# A fitted model's guesses (not first-principles results)

intermetallic CuMo (Pm-3m, #221) / ML-r²SCAN / L* 82.2
PPdZn2 (P4/mmm, #123) / ML-r²SCAN / L* 71.7
niobium indium gold carbide (Nb3In5AuC4) (Amm2, #38) / ML-r²SCAN / L* 79.6
Hf2ThAl4Fe10Rh5 (Pm-3m, #221) / ML-r²SCAN / L* 77.5
tin bismuth antimonide (Sn2BiSb2) (R-3m, #166) / ML-r2SCAN+rVV10 / L* 96.6
intermetallic Ca3Au2Ga9 (Immm, #71) / ML-r²SCAN / L* 83.6
Ho3Ir3Ge8 (Immm) / ML-r²SCAN / L* 75.9
Li2Rh3Al5 (I4/mmm) / ML-r²SCAN / L* 77.0
iron platinum telluride (FePt6Te) (Fm-3m, #225) / ML-r²SCAN / L* 83.0
intermetallic SrCa7Mg18Au7 (P-1, #2) / ML-r²SCAN / L* 89.9
strontium palladium silver silicide (Sr2Pd3AgSi4) (P-4m2, #115) / ML-r²SCAN / L* 84.5
VGa7Si4Ir20 (P-3m1, #164) / ML-r²SCAN / L* 79.7
intermetallic LiFe2Pt (Cmme, #67) / ML-r²SCAN / L* 80.0
GdErInGa (Pm-3m) / ML-r²SCAN / L* 82.3
intermetallic CeBa2Nb (P4/mmm, #123) / ML-r²SCAN / L* 79.3
Ta3V2P3S2 (R3, #146) / ML-r2SCAN+rVV10 / L* 75.4
intermetallic Sc3RuNi2 (P4/mmm, #123) / ML-r²SCAN / L* 70.1
intermetallic CaPt2Zn9 (I41/amd, #141) / ML-r²SCAN / L* 84.4
iron rhodium telluride (Fe2RhTe4) (C2/m, #12) / ML-r²SCAN / L* 75.9
intermetallic ScTa6Mo2 (P21/c, #14) / ML-r²SCAN / L* 77.8
intermetallic Ir5TlZn4 (P4/mmm, #123) / ML-r²SCAN / L* 75.9
intermetallic CaYZnIn (P4mm, #99) / ML-r²SCAN / L* 79.1
ThPd5Ga2 (I4/mmm) / ML-r²SCAN / L* 75.3
intermetallic Y2Al3Sn4 (Cmce, #64) / ML-r²SCAN / L* 84.7
Mg4V2Si3C3 (C2/c, #15) / ML-r²SCAN / L* 72.7
Pt3AsTe5 (P31m, #157) / ML-r²SCAN / L* 81.7
intermetallic MgIrZn4 (P6/mmm, #191) / ML-r²SCAN / L* 79.2
nickel lead antimonide (Ni3Pb2Sb2) (R-3m, #166) / ML-r²SCAN / L* 79.2
lanthanum platinum selenide (La5PtSe4) (I4/mmm, #139) / ML-r2SCAN+rVV10 / L* 51.6
intermetallic Ca2Mg6Nb51Al17 (R-3m, #166) / ML-r²SCAN / L* 80.1
intermetallic Hf7Sc3Nb4Au10 (P4/mmm, #123) / ML-r²SCAN / L* 77.4
zirconium silver phosphide (Zr4Ag3P8) (P-4m2, #115) / ML-r²SCAN / L* 77.0